Estimates for ideal, clean interfaces

Formula  Functional  Remark  Work of separation [J/m²]
cubic PbSe(100)/cubic KBr(100)  ML-r2SCAN+rVV10  -  0.23
orthorhombic FeB(110)/orthorhombic SrN6(011)  ML-r2SCAN+rVV10  this method failed a lab check: work of separation  0.65
tetragonal AlInAs2(100) [zincblende (110)]/orthorhombic perovskite KNbO3(100)  ML-r2SCAN+rVV10  -  0.34
rhombohedral NaInS2(10-14)/orthorhombic PdS2(001)  ML-r2SCAN+rVV10  -  0.46
monoclinic NbSe3(001)/tetragonal Ta5Ge3(110)  ML-r2SCAN+rVV10  -  2.48
fluorite-type DyH2(111)/trigonal ZrTe2(0001)  ML-r2SCAN+rVV10  -  0.89
orthorhombic PdF4(010)/orthorhombic Bi2TeO6(110)  ML-r2SCAN+rVV10  -  1.54
NaCl-type HgPo(100)/hexagonal Co(10-10)  ML-r2SCAN+rVV10  -  2.03
orthorhombic Sb2Se3(100)/matlockite-type CaHBr(001)  ML-r2SCAN+rVV10  -  0.19
P-31c Ti6O(0001) on P-3m1 ZrTe2(0001)  ML-r2SCAN+rVV10  -  2.02
orthorhombic FeB(110)/cubic ZnTe(100)  ML-r2SCAN+rVV10  this method failed a lab check: work of separation  0.98
tetragonal Pt3Ge(112)/tetragonal Cr5B3(001)  ML-r2SCAN+rVV10  -  4.75
I4/mmm TiGa3(112) on Cmc21 Ca3Ti2O7(110)  ML-r2SCAN+rVV10  this method failed a lab check: work of separation  1.27
fluorite-type PtIn2(110)/cubic FeSi(110)  ML-r2SCAN+rVV10  this method failed a lab check: work of separation  2.94
tetragonal Ba2CaWO6(110)/B1 KF(100)  ML-r2SCAN+rVV10  -  0.57
R-3 ZnTiO3(0001) on F-43m AlSb(111)B  ML-r2SCAN+rVV10  -  1.7
rhombohedral CuAlO2(01-12)/cubic KZnF3(100)  ML-r2SCAN+rVV10  -  1.49
Pnma Ir3Si4(100) on P4/nmm LaSF(001)  ML-r2SCAN+rVV10  this method failed a lab check: work of separation  1.02
Pt3Sn(111)/zinc blende-type BN(110) stack  ML-r2SCAN+rVV10  this method failed its lab check  1.04
kesterite-type Cu2ZnSnS4(001)/cubic MnS(100)  ML-r2SCAN+rVV10  -  0.98
orthorhombic perovskite YScO3(100)/β-Li3Sb(110)  ML-r2SCAN+rVV10  -  1.1
cubic AgBr(110)/orthorhombic Ba3P4(010)  ML-r2SCAN+rVV10  -  1.13
α-W(100)/hexagonal Mg(0001)  ML-r2SCAN+rVV10  -  3
tetragonal Mo3B2(100)/orthorhombic WP2(021)  ML-r2SCAN+rVV10  -  4.15
orthorhombic HfSi(210)/t-ZrO2(001)  ML-r2SCAN+rVV10  this method failed a lab check: work of separation  1.83
P6/mmm TaB2(10-11) on Pm-3m Cu3Au(111)  ML-r2SCAN+rVV10  -  2.71
Im-3m Na(110) on Fm-3m YB12(100)  ML-r2SCAN+rVV10  -  1.37
D03 Fe3Si(100)/tetragonal FeNi(001)  ML-r2SCAN+rVV10  -  5.34
tetragonal Rb2CaH4(001)/cubic Rb2O(100)  ML-r2SCAN+rVV10  -  0.26
hexagonal WN(0001)/orthorhombic BaI2(001)  ML-r2SCAN+rVV10  this method failed a lab check: work of separation  0.81
hexagonal TaSi2(10-10)/GaSe(0001) (P63/mmc)  ML-r2SCAN+rVV10  this method failed a lab check: work of separation  0.79
B2 LiTl(100)/tetragonal Cu2ZnGeSe4(101)  ML-r2SCAN+rVV10  this method failed a lab check: work of separation  1.86